Estimates, from a fitted model

# ML-estimated formation enthalpy [eV atom⁻¹]; ML-estimated volume per atom [Å³]; ML-estimated thermal conductivity κ [W m⁻¹ K⁻¹]
Sr6InAl4Sn6 -0.54 29.6 2.08
BiSF -1.3 20.1 1.26
BrHoO4Tm2 -3.7 16.25 3.21
W2SeO8 -1.8 13.79 2.21
CrTeO5 -1.5 12.13 7.3
P321 NF4Al(TeO4)2 -1.7 13.60 1.74
Na2Ti3S7 -1.5 20.1 1.27
R-3 SrIrF6 -2.6 14.00 1.61
NdGeNi2 -0.62 17.22 13.1
Tl3GeB3F16 -2.7 15.12 0.79
Cs3FeF6 -2.9 20.9 1.07
LiAlH2CO5 -2.1 9.32 2.28
P21/c ClH3Hf -0.8 12.93 4.01
K4O3 -1.3 20.2 1.96
LaAgF4 -3.3 15.35 1.30
HoOI -3.0 23.5 3.09
NaB2 -0.06 11.65 42.0
Y2FeSi2Bi3 -0.51 23.4 4.23
Pr2O5 -3.0 13.57 3.31
LiCe2ReO7 -2.9 12.59 1.91
BaMoS4 -1.2 27.1 1.77
CoBi2 0.08 22.6 1.82
Ag12Sb6AsSe15 -0.17 24.2 0.207
Nb2Se5F30 -2.2 15.34 0.92
Fe0.96Zn0.04N0.91 -0.19 9.97 23.9
Rh4Ca5 -0.34 22.8 32.4
Si3Rh5 -0.79 13.13 11.0
Cd2O -0.73 17.17 13.5
SnAs2O7 -1.6 13.62 8.3
NbBr2 -1.1 25.9 2.79
K5F3 -2.2 27.4 29.5
Li4CaSO6 -2.5 10.61 2.19